| crystal | method | remark | hole barrier from the first layer into the second layer [eV] |
|---|---|---|---|
| interface of KNbO3 with La0.5Y0.5ScO3 grown on K0.5Na0.5NbO3(001) | an ML model of a dielectric-dependent hybrid + spin-orbit coupling | this method failed a lab check | 0.03 |
| interface of β-Al0.75In0.5Ga0.75O3 with β-(Al0.75Ga0.25)2O3 grown on β-Ga2O3(−201) | an ML model of a dielectric-dependent hybrid + spin-orbit coupling | this method failed a lab check | 0.68 |
| Ba0.5Sr0.5HfO3/PbZr0.25Sn0.75O3 on SrTiO3(001) | an ML model of a dielectric-dependent hybrid + spin-orbit coupling | this method failed a lab check | -0.91 |
| interface of SrZrO3 with Sr0.5Pb0.5ZrO3 grown on LaSc0.25In0.75O3(001) | an ML model of a dielectric-dependent hybrid + spin-orbit coupling | this method failed a lab check | -1.29 |
| interface of Sr0.5Pb0.5Sn0.75Ti0.25O3 with LaYO3 grown on KNbO3(001) | an ML model of a dielectric-dependent hybrid + spin-orbit coupling | this method failed a lab check | 0.60 |
| interface of NaTaO3 with SrHf0.75Ti0.25O3 grown on SrTiO3(001) | an ML model of a dielectric-dependent hybrid + spin-orbit coupling | this method failed a lab check | -0.05 |
| interface of PbHfO3 with Ca0.5Pb0.5HfO3 grown on KTaO3(001) | an ML model of a dielectric-dependent hybrid + spin-orbit coupling | this method failed a lab check | -0.35 |
| AgTa0.5Nb0.5O3/KTaO3 on CaHf0.75Ge0.25O3(001) | an ML model of a dielectric-dependent hybrid + spin-orbit coupling | this method failed a lab check | 0.88 |